formula, space group, system, theory, remark, result
TiGe2O6, "C2, no. 5", -, ML-DFT-HSE06, -, predicted E_g 5.89 eV
C4H11GaN2S2, "P21/c, no. 14", -, ML-r²SCAN+rVV10, without LO-TO splitting, highest Γ-point phonon frequency 3328 cm^-1
NbPtAl, P-3m1, -, ML-DFT-r2SCAN, -, predicted E_g 0.00 eV
Sr2In2O5(100) with a Ba2ZrO4(001) overlayer, -, -, ML-r²SCAN+rVV10 with HSE06 band edges, -, valence-band edge of the film above that of the substrate -1.15 eV
HfSiO4(101) (zircon type) covered by Zn(0001), -, -, ML-r²SCAN+rVV10 with HSE06 band edges, -, n-type Schottky barrier 3.27 eV
Cd2Hg2Se3S, "C2, no. 5", -, "ML-HSE06 with spin-orbit coupling where it matters, averaged at 300 K, over all directions", -, ⟨m_h*⟩ (HSE06) 0.64 m_e
Y5Ge3/Si(111) Schottky junction, -, -, ML-r²SCAN with HSE06 band edges, this method failed a lab check, n-type Schottky barrier 0.25 eV
La3Rh3Au2, "Pm-3m, no. 221", "neutral gold vacancy (V_Au), Au-rich limit", ML-DFT-r2SCAN, -, formation energy 0.99 eV
Sc4PdZn3, "Im-3m, no. 229", -, ML-DFT-r2SCAN, -, B_0 92 GPa
amorphous SiO2/HfO2 interface modified by an oxide layer of 75 at.% Yb and 25 at.% Ta on a cation basis, -, -, ML-DFT-r2SCAN, a learned potential made the glass; this method failed a lab check; the HfO2 is largely crystalline, ΔVt -0.171 V
β-Ga2O3/β-Al1.25Ga0.75O3 on β-Al0.5Ga1.5O3(−201), -, -, an ML model of a dielectric-dependent hybrid + SOC, this method failed a lab check, conduction-band edge of the second layer above that of the first layer 1.06 eV
CaRh4In, "P-3, no. 147", -, ML-DFT-r2SCAN, -, ω_p 3.07 eV
Na3GaCl7, "Cm, no. 8", -, ML-r²SCAN+U, -, m_h 8.2 m_e
"amorphous SiO2/HfO2 interface with 10.9×10¹⁴ cations per cm² (50% Eu, 50% Lu) added as an oxide layer", -, -, ML-DFT-r2SCAN, a learned potential made the glass; this method failed a lab check; the HfO2 is largely crystalline, ΔVt -0.353 V
LiGaO2(100) (β-NaFeO2 type) covered by Ba(110), -, -, ML-r²SCAN+rVV10 with HSE06 band edges, -, n-type Schottky barrier 0.59 eV
Fe2Zn, P-3m1, -, ML-r²SCAN+rVV10, -, ω_p 6.64 eV
CuAl2 (copper dialuminide), "I4/mcm, no. 140", "Al–Cu exchange defect, charge: 0", ML-DFT-r2SCAN, -, total energy change on exchanging the positions of two nearby atoms 1.11 eV
Cu3GeSe4, "I-42m, no. 121", (112) surface plane, ML-r²SCAN+rVV10, -, surface energy 0.65 J/m2
Mg30CoTiO32, P4/mmm, -, ML-r²SCAN+U+rVV10, -, elastic shear modulus 130 GPa
In0.4375Al0.3125Ga0.25P/AlAs0.5Sb0.5 on In0.05Ga0.95As(001), -, -, ML-HSE06 + SOC, this method failed a lab check, valence-band edge of the first layer above that of the second layer -0.86 eV
1L ZrSe2 contacted by CuZn(110), -, -, ML-r²SCAN+rVV10, -, unrelaxed work of separation W_sep 0.69 J/m2
CuLa2F8, "P21/c, no. 14", "neutral copper vacancy (V_Cu), Cu-rich limit", ML-DFT-r2SCAN, -, formation energy 4.06 eV
Ra4Am2CdCuO12, R-3, -, ML-DFT-r2SCAN, without LO-TO splitting, highest Γ-point phonon frequency 661 cm^-1
Na7In2, "P-3m1, no. 164", (01-13) surface plane, ML-r²SCAN+rVV10, -, electron work function 2.76 eV
Mg2Sc12AlGe11B12, "Pmmn, no. 59", -, ML-DFT-r2SCAN, -, B_0 121 GPa
Sc3BC3, "Cmcm, no. 63", (191) surface plane, ML-DFT-r2SCAN, -, electron work function 3.46 eV
Cs2PbSi, I-42d, -, ML-r²SCAN+rVV10, -, elastic shear modulus 6.5 GPa
Te4InSb2, "I-42d, no. 122", (213) surface plane, ML-r²SCAN+rVV10, -, surface energy 0.29 J/m2
"a-Se-Sb-Si (32 at.% Sb and 28 at.% Si, balance Se)", -, -, ML-DFT-r2SCAN, a learned potential made the glass, ε(0) 14.3
Bi2S3(100) with a NaCl(100) overlayer, -, -, ML-r²SCAN+rVV10 with HSE06 band edges, -, valence-band edge of the film above that of the substrate -1.63 eV
amorphous SiO2/HfO2 interface modified by an oxide layer of 50 at.% Nb and 50 at.% Ta on a cation basis, -, -, ML-DFT-r2SCAN, a learned potential made the glass; this method failed a lab check; the HfO2 is largely crystalline, ΔVt -0.224 V
Ag3Se4O4, R-3, -, ML-DFT-r2SCAN, -, ω_p 1.39 eV